Neural-network predictions for possibly hypothetical materials.

- Zn7Ga6 (space group No. 166): ML-r²SCAN plasma energy 7.8 eV
- ZnRh8 (space group No. 139): ML-r²SCAN plasma energy 4.6 eV
- Cr7Co6Ge3Ir2 (space group No. 44): ML-r²SCAN plasma energy 1.7 eV
- Cl5Cu3 (space group Cmmm): ML-r²SCAN plasma energy 1.8 eV
- TiPdPt2 (space group No. 187): ML-r²SCAN plasma energy 2.7 eV
- CuGe4 (space group No. 139): ML-r2SCAN, from the Fermi surface mean plasma frequency 8.2 eV
- Ge2BiPd15 (space group I4/mmm): ML-r2SCAN+rVV10 plasma energy 3.5 eV
- Nb2NiAl3 (space group No. 11): ML-r²SCAN plasma energy 2.7 eV
- Mg2AuAl3 (space group No. 194): ML-r²SCAN plasma energy 5.2 eV
- Sr26Mg4AlHg2Pd (space group No. 59): ML-r²SCAN plasma energy 1.5 eV
- TiGa2Sn2 (space group P4/mmm): ML-r²SCAN Drude plasma frequency calculated with r2SCAN 5.2 eV
- Sr3Mg2Rh4 (space group No. 12): ML-r²SCAN plasma energy 2.7 eV